Estimates for ideal, clean interfaces

film of cubic NdB6 (111) on tetragonal Ti5Te4 (100) by ML-estimated r²SCAN+rVV10 => work of separation 0.54 J/m²